Estimated by a model fitted to DFT

| Formula | Space group | Case | Method | Remark | Result |
|---|---|---|---|---|---|
| beta-gallium(III) oxide | - | defect pair of Ga-site Fe and Ga-site Ti | ML-estimated HSE | shallow levels aren't counted | ε(1+/0) − Ev 3.28 eV |
| ferroelectric orthorhombic hafnia | - | defect pair of Hf-site Sc and an interstitial Na atom | ML-HSE | shallow levels aren't counted | ε(0/2−) − Ev 5.8 eV |
| zinc blende SiGe | F-43m | defect pair of Si-site Bi and Ge-site Cr, an ordered alloy | ML-HSE | shallow levels aren't counted | ε(1+/1−) − Ev 1.02 eV |
| β-silicon nitride | P6_3/m | defect pair of Si-site Y and an interstitial Mn atom | ML-HSE | shallow levels aren't counted | ε(1+/0) − Ev 2.41 eV |
| 4H-SiC | P63mc | Zn on Si's site next to interstitial F | surrogate HSE | shallow levels aren't counted | ε(0/1−) − Ev 0.75 eV |
| cubic scandia | - | defect pair of Sc-site Al and O-site Ga | estimated HSE | shallow levels aren't counted | ε(1+/0) − Ev 3.31 eV |
| rutile GeO2 | P42/mnm | Zr on Ge's site next to interstitial Fe | ML-HSE | shallow levels aren't counted | ε(1+/0) − Ev 3.39 eV |
| silicon | - | defect pair of Sb at a substitutional site and an interstitial Li atom | surrogate HSE | shallow levels aren't counted | ε(2+/0) − Ev 0.99 eV |
| fluorite cerium dioxide | - | defect pair of Ce-site Cd and Ce-site Si | estimated HSE | shallow levels aren't counted | ε(2+/1+) − Ev 0.45 eV |
| CuAu-I ordered InGaAs2 | P-4m2 | F on As's site next to La on In's site, an ordered alloy | surrogate HSE | shallow levels aren't counted | ε(1+/0) − Ev 0.41 eV |
| c-boron nitride | - | defect pair of B-site In and an interstitial Cr atom | ML-estimated HSE | shallow levels aren't counted | ε(0/1−) − Ev 5.09 eV |
| zinc-blende InP | F-43m | vacancy of P next to interstitial K | ML-estimated HSE | shallow levels aren't counted | ε(2+/0) − Ev 0.79 eV |
| zinc-blende CdTe | F-43m | Cl on Te's site next to interstitial Mn | ML-estimated HSE | shallow levels aren't counted | ε(1+/0) − Ev 1.34 eV |
| IGZO | P2/m | defect pair of Ga-site Be and In-site Si, an ordered alloy | surrogate HSE | shallow levels aren't counted | ε(2+/1+) − Ev 0.12 eV |
| magnesia | - | defect pair of O-site C and O-site N | ML-estimated HSE | shallow levels aren't counted | ε(1+/0) − Ev 3.14 eV |
| C-type yttria | - | defect pair of Y-site Be and O-site N | surrogate HSE | shallow levels aren't counted | ε(1−/2−) − Ev 3.07 eV |